Surrogate-model predictions

According to surrogate HSE06, a defect pair of a W dopant on a Sn site and a Ge dopant on a Sn site in romarchite (SnO) has an E$_{b}$ (E$_{F}$ = E$_{v}$ + E$_{g}$/2, positive means attraction) of -0.04 eV.

According to ML-estimated HSE06, a defect pair of a Ti dopant on a Hf site and a Te dopant on an O site in monoclinic HfO$_{2}$ has an E$_{b}$ (neutral pair from neutral constituents, positive means attraction) of 1.09 eV.

At the ML-predicted HSE06 level, Al on Si's site next to interstitial F in 3C-SiC (F-43m) shows an E$_{b}$ (E$_{F}$ = E$_{v}$ + E$_{g}$/2, positive means attraction) of 0.43 eV.

At the ML-estimated HSE06 level, a defect pair of an Y dopant on a W site and a Sn dopant on a W site in 2H-WS$_{2}$ (P6$_{3}$/mmc, no. 194) shows an E$_{b}$ (neutral pair from neutral constituents, positive means attraction) of 0.47 eV.

At the ML-estimated HSE06 level, Sn on In's site next to interstitial C in bixbyite In2O3 (Ia-3) shows an E$_{b}$ (Sn$_{In}^{+}$ + C$_{i}^{4+}$ -> (Sn$_{In}$-C$_{i}$)$^{5+}$, positive means attraction) of -1.54 eV.

At the ML-HSE06 level, W on C's site next to interstitial Cl in C (Fd-3m) shows an E$_{b}$ (n-type limit, E$_{F}$ = E$_{c}$, positive means attraction) of 2.33 eV.

According to ML-estimated HSE06, a defect pair of a Mg dopant on a Zn site and a Cd dopant on an In site in monoclinic InGaZnO$_{4}$ (P2/m, no. 10) (compositionally ordered alloy) has an E$_{b}$ (neutral pair from neutral constituents, positive means attraction) of 0.03 eV.

According to surrogate HSE06, a defect pair of a Sc dopant on a Mg site and a S dopant on an O site in rock-salt MgO has an E$_{b}$ (neutral pair from neutral constituents, positive means attraction) of 0.2 eV.

At the ML-HSE06 level, a defect pair of the Li interstitial and a F dopant on an O site in θ-Al$_{2}$O$_{3}$ (C2/m, no. 12) shows an E$_{b}$ (F$_{O}^{-}$ + Li$_{i}^{+}$ -> (F$_{O}$-Li$_{i}$)$^{0}$, positive means attraction) of 1.44 eV.

At the ML-predicted HSE06 level, S on Si's site next to interstitial Na in diamond cubic Si (Fd-3m) shows an E$_{b}$ (S$_{Si}^{+}$ + Na$_{i}^{+}$ -> (S$_{Si}$-Na$_{i}$)$^{2+}$, positive means attraction) of -0.14 eV.

According to ML-predicted HSE06, P on O's site next to Ti on Sn's site in rutile SnO2 (P42/mnm) has an E$_{b}$ (neutral pair from neutral constituents, positive means attraction) of 0.35 eV.

According to ML-estimated HSE06, a defect pair of the Cu interstitial and a Sr dopant on a B site in h-BN has an E$_{b}$ (n-type limit, E$_{F}$ = E$_{c}$, positive means attraction) of 1.5 eV.

At the ML-predicted HSE06 level, Mn on Al's site next to interstitial vanadium (V, which isn't a vacancy) in rhombohedral LaAlO3 (R-3c) shows an E$_{b}$ (Mn$_{Al}^{-}$ + vanadium$_{i}^{2+}$ -> (Mn$_{Al}$-vanadium$_{i}$)$^{+}$, positive means attraction) of 1.1 eV.

At the ML-HSE06 level, a defect pair of a Ga monovacancy and a Li dopant on a Ga site in β-Ga$_{2}$O$_{3}$ (C2/m, no. 12) shows an E$_{b}$ (E$_{F}$ = E$_{v}$ + E$_{g}$/2, positive means attraction) of -0.05 eV.

According to estimated HSE06, a defect pair of a Sn dopant on a Zn site and a Li dopant on a Zn site in sphalerite ZnSe has an E$_{b}$ (Li$_{Zn}^{-}$ + Sn$_{Zn}^{0}$ -> (Li$_{Zn}$-Sn$_{Zn}$)$^{-}$, positive means attraction) of 0.13 eV.

According to estimated HSE06, a defect pair of a Zn dopant on a W site and a Zn dopant on a W site in 2H-WSe$_{2}$ (P6$_{3}$/mmc, no. 194) has an E$_{b}$ (neutral pair from neutral constituents, positive means attraction) of 1.13 eV.

According to ML-estimated HSE06, a defect pair of the Zr self-interstitial and a La dopant on a Zr site in monoclinic ZrO$_{2}$ has an E$_{b}$ (La$_{Zr}^{-}$ + Zr$_{i}^{2+}$ -> (La$_{Zr}$-Zr$_{i}$)$^{+}$, positive means attraction) of 0.78 eV.

According to ML-HSE06, a defect pair of a Sb substitutional and a B substitutional in diamond-cubic Ge has an E$_{b}$ (B$_{Ge}^{-}$ + Sb$_{Ge}^{+}$ -> (B$_{Ge}$-Sb$_{Ge}$)$^{0}$, positive means attraction) of 0.34 eV.

According to ML-HSE06, interstitial N next to interstitial O in zinc-blende GaSb (F-43m) has an E$_{b}$ (p-type limit, E$_{F}$ = E$_{v}$, positive means attraction) of 0.65 eV.

At the ML-estimated HSE06 level, Cl on O's site next to Sr on Cu's site in Cu2O (Pn-3m) shows an E$_{b}$ (Cl$_{O}^{-}$ + Sr$_{Cu}^{+}$ -> (Cl$_{O}$-Sr$_{Cu}$)$^{0}$, positive means attraction) of 0.84 eV.

At the ML-estimated HSE06 level, a defect pair of the N interstitial and the Mn interstitial in zinc-blende ZnS shows an E$_{b}$ (n-type limit, E$_{F}$ = E$_{c}$, positive means attraction) of 0.56 eV.

At the ML-estimated HSE06 level, a defect pair of the Fe interstitial and a Hf dopant on a B site in zinc-blende BAs shows an E$_{b}$ (Hf$_{B}^{+}$ + Fe$_{i}^{+}$ -> (Hf$_{B}$-Fe$_{i}$)$^{2+}$, positive means attraction) of -0.21 eV.

At the ML-predicted HSE06 level, a defect pair of the Na interstitial and a La dopant on a Si site in sinoite (Si$_{2}$N$_{2}$O) shows an E$_{b}$ (La$_{Si}^{+}$ + Na$_{i}^{+}$ -> (La$_{Si}$-Na$_{i}$)$^{2+}$, positive means attraction) of 0.08 eV.

According to ML-HSE06, a defect pair of a Lu dopant on a Hf site and an Al dopant on a Hf site in monoclinic HfZrO$_{4}$ (Pc, no. 7) (compositionally ordered alloy) has an E$_{b}$ (E$_{F}$ = E$_{v}$ + E$_{g}$/2, positive means attraction) of -0.05 eV.